Estimated by a model fitted to DFT

estimated r2SCAN+rVV10 gives I4/mmm WSi2(110) on P-3m1 Ta2C(0001) an interface separation energy of 5.15 J m⁻².
estimated r2SCAN+rVV10 gives a Pt3Sn(111) coating on GaPO4(01−12) (berlinite structure) (remark: this method failed a lab check: a work of adhesion's change between two substrates) a work of interfacial separation per unit area of 0.89 J m⁻².
estimated r2SCAN+rVV10 gives orthorhombic Cu2GeTe3(010) on cubic YZn(111) an interface separation energy of 2.45 J m⁻².
estimated r2SCAN+rVV10 gives tetragonal Pt2Si(100) on cubic Li2S(110) (remark: this method failed a lab check: work of separation) an interface separation energy of 1.14 J m⁻².
estimated r2SCAN+rVV10 predicts that I4/mmm CsAuCl3(112) on P2/c ScTaO4(110) has an interface separation energy of 0.33 J m⁻².
estimated r2SCAN+rVV10 predicts that CsCl-type TiRe(100) on hexagonal WSe2(0001) (remark: this method failed a lab check: work of separation) has an interface separation energy of 1.25 J m⁻².
estimated r2SCAN+rVV10 gives zircon-type CaCrO4(100) on NaCl-type LiI(111) an interface separation energy of 0.4 J m⁻².
estimated r2SCAN+rVV10 predicts that cubic HfW2(111) on palmierite-type Sr3V2O8(0001) (remark: this method failed a lab check: work of separation) has an interface separation energy of 1.98 J m⁻².
estimated r2SCAN+rVV10 gives rhombohedral KHoS2(0001) on trigonal La2O3(0001) an interface separation energy of 0.28 J m⁻².
estimated r2SCAN+rVV10 gives cubic ZrIr3(111) on ilmenite-type CaSnO3(0001) (remark: this method failed a lab check: work of separation) an interface separation energy of 1.26 J m⁻².
estimated r2SCAN+rVV10 predicts that Pm-3m NdHg(110) on Cmcm ZrSi2(001) has an interface separation energy of 2.11 J m⁻².
estimated r2SCAN+rVV10 gives Cmcm Fe3Al2Si4(010) on Pnma Ni2Si(001) an interface separation energy of 3.94 J m⁻².
estimated r2SCAN+rVV10 predicts that rhombohedral PtTe(0001) on α-Ti3AlC2(0001) has an interface separation energy of 2.67 J m⁻².
estimated r2SCAN+rVV10 gives tetragonal HgI2(001) on orthorhombic Sr2Ge(100) an interface separation energy of 1.51 J m⁻².
estimated r2SCAN+rVV10 predicts that a Sr(001) coating on Ga2O3(11−20) (corundum structure) (remark: this method failed a lab check: a work of adhesion's change between two substrates) has a work of interfacial separation per unit area of 1.86 J m⁻².
estimated r2SCAN+rVV10 gives monoclinic HfO2(10-1) on monoclinic MgV2O6(001) an interface separation energy of 1.59 J m⁻².